At the ML-DFT (r2SCAN) level, NaTl<sub>3</sub>Co<sub>2</sub>F<sub>8</sub> (space group Pc, no. 7) shows an energy difference between the first and second conduction bands of 0.40 eV.
According to ML-r2SCAN+rVV10, C<sub>9</sub>H<sub>25</sub>NSPbSi<sub>2</sub> (space group P-1, no. 2) has an energy difference between the first and second conduction bands of 0.21 eV.
At the ML-DFT (r2SCAN) level, LiN3·H2O (space group P63/mcm) shows an energy difference between the first and second conduction bands of 0.05 eV.
According to ML-r2SCAN+rVV10, B15H8BrNS2 (space group P-1) has an energy difference between the first and second conduction bands of 0.18 eV.
According to ML-r2SCAN+rVV10, C<sub>8</sub>H<sub>8</sub>BrNO<sub>6</sub> (space group P-1, no. 2) has an energy difference between the first and second conduction bands of 0.07 eV.
According to ML-DFT (r2SCAN), LiBiF4 (space group I41md) has an energy difference between the first and second conduction bands of 0.38 eV.
According to ML-DFT (r2SCAN), Li<sub>2</sub>SrSiS<sub>4</sub> (space group I-42m, no. 121) has an energy difference between the first and second conduction bands of 1.69 eV.
According to ML-DFT (r2SCAN), Na<sub>3</sub>GaP<sub>2</sub> (space group Ibam, no. 72) has an energy difference between the first and second conduction bands of 0.30 eV.